At the ML-DFT-r2SCAN level, tetragonal TiBeGe in I4/mmm, no. 139 shows a density of 5.36 g/cm³.